Estimated by a model fitted to DFT

monoclinic HfO2, nearest-neighbour pair of Na occupying one Hf site and substitutional N on the O site; surrogate HSE06; binding energy for N_O(+4) + Na_Hf(0) → N_O–Na_Hf(+4): 3.35 eV